Estimates for ideal, clean interfaces

monoclinic Pd$_{7}$Se$_{2}$ (10$\bar{1}$) on hexagonal Hf (0001) by ML-estimated r²SCAN+rVV10 → ideal work of separation (W$_{sep}$) 4.54 J/m2